ML-r2SCAN shifted to the HSE06 gap predicts that CsBC2O6 [I-42d, tetragonal] has an index of refraction at 589 nm for light polarized perpendicular to the c-axis of 1.57.
ML-r2SCAN shifted to the HSE06 gap gives CsKNa2Li12Si4O16 [I4/m] an index of refraction at 589 nm for light polarized perpendicular to the c-axis of 1.62.
ML-r2SCAN+rVV10 shifted to the HSE06 gap predicts that AlSeF [P63mc] has an index of refraction at 589 nm for light polarized perpendicular to the c-axis of 2.16.
ML-r2SCAN+rVV10 shifted to the HSE06 gap predicts that K4ScBr4Cl [I4/m, tetragonal] has an index of refraction at 589 nm for light polarized perpendicular to the c-axis of 1.74.
ML-r2SCAN+rVV10 shifted to the HSE06 gap predicts that KSrBrCl2 [P4/mmm, tetragonal] has an index of refraction at 589 nm for light polarized perpendicular to the c-axis of 1.61.
ML-r2SCAN shifted to the HSE06 gap predicts that CaZr(LaO3)2 [R-3, rhombohedral] has an index of refraction at 589 nm for light polarized perpendicular to the c-axis of 2.06.
ML-r2SCAN+rVV10 shifted to the HSE06 gap gives LiAgHfCl6 [P-31c] an index of refraction at 589 nm for light polarized perpendicular to the c-axis of 1.94.
ML-r2SCAN+rVV10 shifted to the HSE06 gap gives Na2TlBiBr6 [R-3] an index of refraction at 589 nm for light polarized perpendicular to the c-axis of 2.11.
ML-r2SCAN shifted to the HSE06 gap gives RbKNa2Li12Ti4O16 [I4/m, tetragonal] an index of refraction at 589 nm for light polarized perpendicular to the c-axis of 1.81.
ML-r2SCAN+rVV10 shifted to the HSE06 gap gives Sr4Ga2Te2Se5 [P4/mbm, tetragonal] an index of refraction at 589 nm for light polarized perpendicular to the c-axis of 2.71.
ML-r2SCAN shifted to the HSE06 gap predicts that HBeN [P4/nmm] has an index of refraction at 589 nm for light polarized perpendicular to the c-axis of 1.81.
ML-r2SCAN+rVV10 shifted to the HSE06 gap gives La2H2IF3 [P3m1, trigonal] an index of refraction at 589 nm for light polarized perpendicular to the c-axis of 2.01.
ML-r2SCAN shifted to the HSE06 gap gives Nb2Pt2InBi [I-42d, tetragonal] an index of refraction at 589 nm for light polarized perpendicular to the c-axis of 6.36.
ML-r2SCAN shifted to the HSE06 gap gives CaAgAlF6 [P-31c, trigonal] an index of refraction at 589 nm for light polarized perpendicular to the c-axis of 1.46.
ML-r2SCAN shifted to the HSE06 gap gives SrS2O6 [R-3m, rhombohedral] an index of refraction at 589 nm for light polarized perpendicular to the c-axis of 1.61.
ML-r2SCAN shifted to the HSE06 gap gives KTlHgCl6 [P312, trigonal] an index of refraction at 589 nm for light polarized perpendicular to the c-axis of 1.87.